| Formula | Space group | Theory | Density [g/cm³] |
|---|---|---|---|
| Rb3La2AgS4 | No. 11 | ML-r²SCAN | 4.0 |